At the ML-r2SCAN level, LaCoSi [P2$_{1}$3] shows an elastic modulus of 76 GPa. According to ML-HSE06 + spin-orbit coupling, a Hg$_{x}$Mg$_{1-x}$S (x = 0.1875)/Al$_{0.25}$Ga$_{0.75}$As$_{0.4375}$P$_{0.5625}$ heterostructure, strained to GaAs (110) has a predicted E$_{g}$(second layer) of 1.90 eV.